triclinic Li4V3O3F24 (P1) by ML-r2SCAN+U and HSE06 → ε_0 − ε_∞ 3.65
Ba4OSe2S (Imma) by ML-PBEsol+U → ε_0 − ε_∞ 15.3
monoclinic Na6Li2Mn11Fe3O28 (C2/c) by ML-r2SCAN+U and PBEsol+U → ε_0 − ε_∞ 8.2
cubic ordered In0.25Ga0.75F3 (Pm-3m) by ML-r²SCAN → ε_0 − ε_∞ 4.24